Estimates, from a fitted model

# ML-estimated hardness [GPa]; ML-estimated bulk modulus K [gigapascals]
Ti₀.₅₁Zr₀.₄₉B₂ 23.9, 240
SrBi 1.13, 33
Sb₂Te₂Pb₂S₃ 0.434, 38
Tm3TaMn8Ge6B4 8.0, 140
CdLi [P3₂21] 0.63, 33
SmNi3C 5.8, 150
LaAlAu [Pnma] 4.64, 78
VAlCu₂ [Fm3̄m] 3.94, 140
Ni₃S 3.62, 150
Nb₀.₉₉Rh₀.₀₁ 0.99, 170
PbSbS 0.95, 38
KOs₂P₂ 6.7, 62
Al₄Ir 7.5, 130
Os₃Pt₅ 2.42, 320